Estimated by a model fitted to DFT

zincblende indium phosphide, interstitial oxygen diffusion, -2 charge state | ML-estimated HSE | migration barrier: 1.81 eV
bixbyite indium oxide, interstitial nitrogen diffusion, +1 charge state | ML-predicted HSE | migration barrier: 1.97 eV
SiC (F-43m), As migration by the interstitial mechanism, 3C, charge -1 | surrogate r²SCAN | migration barrier: 1.74 eV
rocksalt magnesium oxide, V_Mg-mediated Re_Mg diffusion, -1 charge state | ML-r²SCAN | migration barrier: 3.11 eV
rhombohedral lanthanum aluminate, interstitial antimony diffusion, +5 charge state | ML-HSE | migration barrier: 2.99 eV
BN (F-43m), Cl migration by the vacancy mechanism, zinc-blende, on N's site, paired with a vacancy of N, charge -1 | ML-r²SCAN | migration barrier: 7.58 eV
wurtzite gallium nitride, interstitial sulfur diffusion, +2 charge state | ML-r²SCAN | migration barrier: 1.3 eV
fluorite-type calcium fluoride, interstitial vanadium diffusion, neutral | estimated r²SCAN | migration barrier: 1.41 eV